Output of a DFT surrogate for real and hypothetical materials (not first-principles results).

With ML-r2SCAN+rVV10, we obtain for amorphous Zn<sub>0.24</sub>Ag<sub>0.13</sub>Se<sub>0.63</sub> (remark: a learned potential made the glass) a formation energy of -0.2 eV/atom.
Calculations on a Ni substitutional on Te (Ni<sub>Te</sub>) in chalcopyrite AgAlTe<sub>2</sub> with ML-HSE06 (remark: further charges may be stable) yield a transition level above valence band (0/-1) of 0.7 eV.